1. TiGeO4 [No. 14]: ML-r2SCAN+rVV10 (remark: without LO-TO splitting) ω_max(Γ) 834 cm⁻¹
2. Li2LaInCu6S7 [No. 15]: ML-r2SCAN+rVV10 (remark: without LO-TO splitting) ω_max(Γ) 418 cm⁻¹
3. CsSnBi [No. 44]: ML-r2SCANh (remark: without LO-TO splitting) ω_max(Γ) 166 cm⁻¹
4. ZrTa6Tl4O19 [No. 2]: ML-r²SCAN (remark: without LO-TO splitting) ω_max(Γ) 931 cm⁻¹
5. ordered Cs0.5Rb0.5CO2F [No. 11]: ML-r2SCAN0 (remark: without LO-TO splitting) ω_max(Γ) 1665 cm⁻¹
6. ZnAlCr4S8 [No. 216]: ML-r²SCAN (remark: without LO-TO splitting) ω_max(Γ) 400 cm⁻¹
7. Cu2GeO5 [No. 162]: ML-r²SCAN (remark: without LO-TO splitting) ω_max(Γ) 713 cm⁻¹
8. BaCaZnF6 [No. 163]: ML-r²SCAN (remark: without LO-TO splitting) ω_max(Γ) 456 cm⁻¹
9. Cs2CrBiAs4Se14 [P63mc]: ML-r²SCAN (remark: without LO-TO splitting) ω_max(Γ) 308 cm⁻¹
10. CaZnMo2S9 [No. 7]: ML-r2SCAN+rVV10 (remark: without LO-TO splitting) ω_max(Γ) 553 cm⁻¹
11. AuCl [No. 138]: ML-r2SCAN+rVV10 (remark: without LO-TO splitting) ω_max(Γ) 314 cm⁻¹
12. CaCo2B2 [No. 139]: ML-r²SCAN (remark: without LO-TO splitting) ω_max(Γ) 628 cm⁻¹